Calculated results with some random noise added

With approximate HSE06, we obtain for a vacant oxygen site next to a V_O vacancy in α-Al2O3 a complex binding energy, v_O(-1) + v_O(0) → v_O–v_O(-1) of 1.65 eV.

Calculations on the interstitial Br atom in charge state -1 in In2O3 (Ia-3) (bixbyite) with approximate r2SCAN (remark: In r2SCAN a form with the displaced host atom further from the guest, or the host further rearranged, lies up to 0.3 eV below the lowest compact form) yield a kinetic barrier to long-range diffusion (in all three dimensions) of 1.56 eV.

Calculations on a complex of hafnium at a silicon site and interstitial oxygen in quartz (SiO2) (P3221) with approximate HSE06 yield an energy gain upon Hf_Si(0) + O_i(-1) → Hf_Si–O_i(-1) of 0.46 eV.

With approximate HSE06, we obtain for the nearest-neighbour pair of C at a site normally held by S and one P atom in place of a host S atom in molybdenite (MoS2) (P63/mmc) a charge-neutral pair binding energy of 1.02 eV.